Calculated results with some random noise added

{"formula": "C", "sg": "Fd-3m", "case": "As on C's site next to Mg on C's site", "xc": "approximate HSE06", "pair binding energy (As_C¹⁺ + Mg_C¹⁻ -> (As_C–Mg_C)⁰, positive = bound) [eV]": 2.26}
{"formula": "ordered Hf0.5Zr0.5O2", "sg": "Pc", "case": "pair made of an aluminum-on-hafnium substitution and a lanthanum-on-zirconium substitution, ordered mixed crystal", "xc": "approximate HSE06", "remark": "Al_Hf–La_Zr can rearrange into a lower defect", "pair binding energy (EF at midgap, positive = bound) [eV]": -0.1}
{"formula": "baddeleyite-type hafnia", "case": "pair made of a sulfur-on-oxygen substitution and an interstitial nitrogen atom", "xc": "approximate HSE06", "remark": "S_O–N_i(-1) can rearrange into a lower defect; S_O–N_i(-3) may not be converged; S_O–N_i can rearrange into a lower defect; a level of S_O–N_i may be missing", "(1−/3−) charge transition level above the VBM [eV]": 3.45}
{"formula": "wurtzite zinc(II) oxide", "sg": "P63mc", "case": "beryllium diffusing interstitially, charge state +2", "xc": "approximate r2SCAN", "migration energy in the (0 0 1) plane [eV]": 0.89}
{"formula": "4H-silicon carbide", "case": "pair made of an aluminum-on-silicon substitution and a fluorine-on-carbon substitution", "xc": "approximate HSE06", "(2+/0) charge transition level above the VBM [eV]": 1.05}
{"formula": "low quartz (silicon dioxide)", "case": "pair made of a carbon-on-oxygen substitution and a zirconium-on-silicon substitution", "xc": "approximate HSE06", "remark": "C_O–Zr_Si(-1) has rearranged away from the named sites", "pair binding energy (C_O¹⁻ + Zr_Si⁰ -> (C_O–Zr_Si)¹⁻, positive = bound) [eV]": 0.46}
{"formula": "β-silicon nitride", "sg": "P63/m", "case": "indium diffusing interstitially, charge state +1", "xc": "approximate HSE06", "barrier to migration in the [0 0 1] direction [eV]": 0.18}
{"formula": "orthorhombic yttrium trifluoride", "sg": "Pnma", "case": "aluminum diffusing interstitially, charge state +3", "xc": "approximate HSE06", "barrier to migration in the [0 1 0] direction [eV]": 1.96}
{"formula": "Ni", "sg": "Fm-3m", "case": "Re migration by the vacancy mechanism, fcc, on Ni's site, paired with a vacancy of Ni", "xc": "approximate r2SCAN", "E_mig for 3D diffusion [eV]": 1.51}
{"formula": "hexagonal lanthana", "case": "pair made of an yttrium-on-lanthanum substitution and an oxygen monovacancy", "xc": "approximate HSE06", "pair binding energy (Y_La⁰ + V_O²⁺ -> (Y_La–V_O)²⁺, positive = bound) [eV]": 0.27}
{"formula": "disilicon dinitride oxide (Si2N2O)", "sg": "Cmc21", "case": "pair made of an aluminum-on-silicon substitution and an oxygen monovacancy", "xc": "approximate HSE06", "pair binding energy (Al_Si¹⁻ + V_O²⁺ -> (Al_Si–V_O)¹⁺, positive = bound) [eV]": 1.75}
{"formula": "tetragonal STO", "sg": "I4/mcm", "case": "pair made of an iron-on-titanium substitution and an oxygen monovacancy", "xc": "approximate HSE06", "remark": "sensitive to the host's soft mode; the perfect host can distort, which the reference lacks", "pair binding energy (EF at the CBM, positive = bound) [eV]": 0.59}
{"formula": "wurtzite gallium(III) nitride", "case": "pair made of a fluorine-on-nitrogen substitution and a manganese-on-gallium substitution", "xc": "approximate HSE06", "pair binding energy (F_N²⁺ + Mn_Ga¹⁻ -> (F_N–Mn_Ga)¹⁺, positive = bound) [eV]": 1.59}
{"formula": "rhombohedral LaAlO3", "sg": "R-3c", "case": "vacancy of La next to interstitial H", "xc": "approximate HSE06", "remark": "the host may rearrange around v_La–H_i(+2); a lower state of v_La–H_i(+2) may be missing; the host may rearrange around v_La–H_i(+1)", "(2+/1+) charge transition level above the VBM [eV]": 0.54}
{"formula": "InGaZnO4", "sg": "P2/m", "case": "N on O's site, an ordered alloy", "xc": "approximate HSE06", "remark": "N_O(+5) may not be converged; N_O(+4) may not be converged", "(5+/4+) charge transition level below the CBM [eV]": 2.64}
{"formula": "monoclinic ZrO2", "sg": "P21/c", "case": "Ge on Zr's site next to Sc on Zr's site", "xc": "approximate HSE06", "pair binding energy (EF at the CBM, positive = bound) [eV]": 0.42}